crystal  method  remark  result
melt-quenched amorphous Pb27.1Al18.8O51.3N2.7  ML-r²SCAN with HSE06's shift  a learned potential made the glass; this method failed a lab check  estimated Tauc gap 3.12 eV
zirconium(0001) on a zirconia(101) (tetragonal zirconia type) substrate  ML-r²SCAN+rVV10  this method failed a lab check  work of separation 2.39 J/m²